Rough figures, taken from calculations and perturbed at random.

Evaluating the ΔE$_c$ (top layer relative to the bottom layer) for Mo0.25W0.75S2 on SnS with approximate r²SCAN+rVV10 with HSE06 band edges gives -0.7 eV.
For MoSeTe on Mo0.5W0.5Se2, we find the approximate r²SCAN+rVV10 with HSE06 band edges ΔE$_c$ (top layer relative to the bottom layer) to be about 0.09 eV.
Estimated ΔE$_c$ (top layer relative to the bottom layer) for 1L-InSe/1L-MoSeTe (approximate r²SCAN+rVV10 with HSE06 band edges): about -0.73 eV.
The entry for 1L-MoTeSe/1L-Mo$_{0.25}$W$_{0.75}$Se$_2$ records the approximate r²SCAN+rVV10 with HSE06 band edges ΔE$_c$ (top layer relative to the bottom layer) as about -0.4 eV.
